Formula  Space group  Method  Remark  Highest zone-center phonon frequency [cm⁻¹]
La2Ir3Si5  Ibam  ML-DFT (r2SCAN)  without LO-TO splitting  395
Zn3Co3Ag2As6O22  P2/m  ML-DFT (r2SCAN)  without LO-TO splitting  914
Au5MgMn7  Amm2, No. 38  ML-DFT (r2SCAN)  without LO-TO splitting  242
YSmIn2O6  Pmn21  ML-r2SCAN+rVV10  without LO-TO splitting  637
As2Ba  P2_1/c, No. 14  ML-r2SCAN+rVV10  without LO-TO splitting  241
As35Ga18In17MnTe  Pm, No. 6  ML-r2SCAN+rVV10  without LO-TO splitting  268
InN2Sc  I-42d, No. 122  ML-DFT (r2SCAN)  without LO-TO splitting  640
AuH4Rb  C2/c, No. 15  ML-r2SCAN+rVV10  without LO-TO splitting  2181
GaN3O6S2  C222_1, No. 20  ML-DFT (r2SCAN)  without LO-TO splitting  1688
Ba2F10Fe3  P2_1/c, No. 14  ML-r2SCAN+U  without LO-TO splitting  489
C7In2O31Zr21  Cmcm, No. 63  ML-DFT (r2SCAN)  without LO-TO splitting  909
F6NaRb2Tl  Pn-3, No. 201  ML-DFT (r2SCAN)  without LO-TO splitting  474
vanthoffite MgNa6O16S4  -  ML-DFT (r2SCAN)  without LO-TO splitting  1236
Ca6Th3Si2Ge4O24  C2/m  ML-r2SCAN+rVV10  without LO-TO splitting  962
half-Heusler PdSnZr  -  ML-DFT (r2SCAN)  without LO-TO splitting  191
MnS2Zn  R3m, No. 160  ML-r2SCAN+rVV10  without LO-TO splitting  329